Predictions of a model fitted to DFT for known or invented materials.

Crystal, Space group, System, Theory, Remark, Result
Ni4B3 on InP(001), -, -, ML-r2SCAN with HSE06 band edges, this method failed a lab check, electron injection barrier 0.36 eV
K3Zn2F7, I4/mmm, potassium-on-zinc antisite defect, ML-r2SCAN with HSE06 band edges, further charges may be stable, acceptor level (0/-) above Ev 1.64 eV
Y3Al4Ge4, P2/m, (120) surface, ML-r2SCAN+rVV10, -, WF 3.97 eV
SiNiZr2, P4/mmm, "Si and Ni on each other's sites, charge: 0", ML-DFT (r2SCAN), -, formation energy of a pair of neighbouring anti-site defects 0.85 eV